PrGa(BO3)2 (R-3, No. 148), (10-17)-oriented surface, from the bulk band edges by ML-r²SCAN (remark: 4f levels left out) -> ionization potential 7.16 eV
BaGaH5 (P21), at 300 K by ML-r²SCAN -> isotopically pure κ_ph 1.59 W/(m K)
Eu2In2Sn2Mo9P4 (C2/m, No. 12) by ML-r²SCAN -> rigidity modulus 56 GPa
LuGaAl2O6 (Pmn2_1, No. 31) by ML-r²SCAN -> ε_∞ (r2SCAN) 3.71
glassy BLaSiAlOx (B:La:Si:Al = 42:26:16:16) by ML-r²SCAN+rVV10 (remark: a learned potential made the glass) -> formation energy -3.10 eV/atom
CuPt2S4 (P2/m, No. 10), fluorine at the sulfur position (F_S), Δμ at the growth limit of lowest defect ΔH_f by ML-r²SCAN with HSE06 band edges (remark: further charges may be stable) -> E_form (E_F at midgap) 1.00 eV
BaLi6Sb2Se8 (Pbcm, No. 57), potassium at the barium position (K_Ba) by ML-HSE (remark: further charges may be stable) -> ε(0/−1) − E_v 0.30 eV
BiCuRuS4 (P21) by ML-r²SCAN -> ε_∞ (r2SCAN) 16.0
monolayer Sb2Te3 in contact with TaC(100) by ML-r²SCAN+rVV10 -> unrelaxed work of separation W_sep 0.75 J/m²
ZnTiO3 (I4_1/a, No. 88), migration of the zinc interstitial, ion charge: 2, path: the easiest by ML-r²SCAN+U on a learned potential's paths -> migration energy barrier 0.68 eV
Fd-3m C(110) on Pnma Sr3GeO(010) by ML-r²SCAN+rVV10 with HSE06 band edges -> band offset VBM(C) − VBM(Sr3GeO) -1.74 eV
interface of Si0.53125Ge0.375Sn0.09375 with Si0.1875Ge0.8125 (substrate: Si0.5Ge0.5(001)) by ML-HSE06 + SOC (remark: this method failed a lab check) -> band offset VBM(Si0.53125Ge0.375Sn0.09375) − VBM(Si0.1875Ge0.8125) -0.13 eV
amorphous Hf70Al30 oxynitride with 27% N by ML-r²SCAN with HSE06's shift (remark: a learned potential made the glass; this method failed a lab check) -> predicted Tauc band gap 3.92 eV
Sr3BiN3 (P6_3/m, No. 176), (20-21)-oriented surface, from the bulk band edges by ML-r²SCAN -> ionization potential 3.01 eV
orthorhombic CaCl2(010)/cubic SrTiO3(100) junction by ML-r²SCAN+rVV10 (remark: this method failed a lab check) -> ideal work of separation 0.76 J/m²
BaSn3S4 (Cm) by ML-r²SCAN -> ε_∞ (r2SCAN) 9.1